Estimates for ideal, clean interfaces

Q: What does ML-estimated r²SCAN+rVV10 give for the niobium diboride (11-20)/Y3Ge4 (001) interface?
A: The interface separation energy is 3.04 J/m².